Surrogate-model predictions for possibly hypothetical materials (not simulated directly).

compound, symmetry, system, functional, remark, result
In₀.₅Ga₀.₅As/MgSe₀.₇₅Te₀.₂₅ heterojunction on a (001) AlAs substrate, -, -, ML-HSE06+SOC, this method failed a lab check, electron barrier from the first layer into the second layer 0.75 eV
Sr6Ca2SiGe3O16, Cmc21, -, ML-r2SCAN0, -, ion-clamped dielectric constant 2.93
AuPd₂Fe₃ (131) surface, "C2/m, no. 12", -, ML-r2SCAN meta-GGA, -, work function Φ 4.69 eV
GeSi3, P-4m2, N on Ge's site, ML-r2SCAN with HSE06 band edges, further charges may be stable, E(0/−) - E_VBM 0.77 eV
MgMo2B2, P4/mbm, -, "ML-r2SCAN, quasi-harmonic to first order", -, αV/3 at 300 K (r2SCAN) 6.5 10⁻⁶/K
monolayer InSe on Ti3C2Cl2, -, -, ML-r2SCAN+rVV10, -, unrelaxed work of adhesion 0.22 J/m2
bilayer InS2, -, -, ML-r2SCAN+rVV10, this method failed a lab check, interlayer separation energy 0.288 J/m2
VCu₃Sr₂S₆ (001) surface, "C2/c, no. 15", from the bulk band edges, ML-HSE06 hybrid DFT, -, valence band maximum below the vacuum level 5.30 eV
"amorphous Se-Te-Sb (25 at.% Te and 11 at.% Sb, balance Se)", -, -, an ML model of a learned potential, -, mass density (ρ) 4.94 g/cm³
VBe₂N₃ (011) surface, "Cmc2₁, no. 36", from the bulk band edges, ML-r2SCAN meta-GGA, -, valence band maximum below the vacuum level 6.40 eV
RhU₂K₆O₁₁ (010) surface, "Pnnm, no. 58", from the bulk band edges, ML-HSE06 hybrid DFT, -, valence band maximum below the vacuum level 3.85 eV
crystalline W₃AgN₄ gate on Al₂O₃, -, -, ML-r2SCAN meta-GGA, a learned potential made the glass; this method failed a lab check, "Φm,eff 4.77 eV"
W₂Ti₄N₃P₃, "C2/c, no. 15", -, ML-r2SCAN meta-GGA, -, formation enthalpy -1.20 eV/atom
Sc5Cu, C2/m, -, ML-r2SCAN meta-GGA, -, formation enthalpy -0.03 eV/atom
"amorphous silicon titanium tantalum oxide (Ti/(Si+Ti+Ta) = 0.31, Ta/(Si+Ti+Ta) = 0.14)", -, -, ML-HSE06 hybrid DFT, a learned potential made the glass, estimated Eg including tail states 4.66 eV
In₀.₁₂₅Ga₀.₈₇₅Sb/Al₀.₁₂₅Ga₀.₈₇₅Sb heterojunction on a (001) Al₀.₉₃₇₅Ga₀.₀₆₂₅Sb substrate, -, -, ML-HSE06+SOC, this method failed a lab check, hole barrier from the first layer into the second layer 0.06 eV
GaP/Al₀.₆₂₅Ga₀.₃₇₅As₀.₁₂₅P₀.₈₇₅ heterojunction on a (001) GaAs substrate, -, -, ML-HSE06+SOC, this method failed a lab check, electron barrier from the first layer into the second layer -0.13 eV
"amorphous zirconium hafnium lanthanum scandium oxide (Hf/(Zr+Hf+La+Sc) = 0.36, La/(Zr+Hf+La+Sc) = 0.2, Sc/(Zr+Hf+La+Sc) = 0.07)", -, -, ML-r2SCAN meta-GGA, a learned potential made the glass, low-frequency dielectric constant 22.3
Sr₀.₅Pb₀.₅Hf₀.₇₅Sn₀.₂₅O₃/SrHfO₃ heterojunction on a (001) Ba₀.₅Sr₀.₅Zr₀.₇₅Sn₀.₂₅O₃ substrate, -, -, an ML model of a dielectric-dependent hybrid+SOC, this method failed a lab check, hole barrier from the first layer into the second layer 1.03 eV
Sn₂Sc₂O₇ (110) surface, "Fd3̄m, no. 227", -, ML-r2SCAN+rVV10, -, valence band maximum below the vacuum level 6.15 eV
Ba₂Sb₂TeO₁₀, "Pbca, no. 61", "Ba vacancy hopping, ion charge: 2, path: the easiest", ML-HSE06 on a learned potential's paths, -, activation barrier for hopping 1.50 eV
HfO₂(010) (Pbca)/trigonal La₂O₃(0001), -, -, ML-r2SCAN+rVV10 with HSE06 band edges, -, hole barrier from the film into the substrate -0.81 eV
BeLiAs, "P4/nmm, no. 129", vacancy on the Li sublattice (V_Li), ML-r2SCAN with HSE06 band edges, further charges may be stable, E(0/−) - E_VBM 0.00 eV
tetragonal AlGaAs₂(100) [zincblende (110)]/cubic Cs₂TeBr₆(100), -, -, ML-r2SCAN+rVV10 with HSE06 band edges, -, hole barrier from the film into the substrate 1.43 eV
Sn₂ZnMn₂Mg, "P4mm, no. 99", -, ML-r2SCAN meta-GGA, -, estimated bandgap energy 0.00 eV
Th₅AsS₄, "Immm, no. 71", -, ML-r2SCAN meta-GGA, -, bulk resistivity at room temperature 23.5 μΩ-cm
SrMnAgGe2, I-4m2, (001) surface, ML-r2SCAN meta-GGA, -, work function Φ 2.40 eV
RhNiPt2, I-4m2, -, ML-HSE06 hybrid DFT, -, estimated bandgap energy 0.00 eV
PtPbTeO₆, "P3̄1c, no. 163", F substituting for O (F_O), "an ML model of the study of a defect (r2SCAN, against HSE06's band edges)", further charges may be stable, ΔHf of the defect at EF = E_VBM + Eg/2 in its most favorable growth limit 1.20 eV
Ga₈Si (111) surface, "P222₁, no. 17", -, ML-DFT (PBEsol), -, γ_surf 0.67 J/m2
Ti₂Ca₅TeO₁₂, "F4̄3m, no. 216", -, ML-r2SCAN meta-GGA, -, hole effective mass 2.84 m_e
WPaK₂O₆, "Fm3̄m, no. 225", -, ML-DFT (PBEsol), -, bulk resistivity at room temperature 31.0 μΩ-cm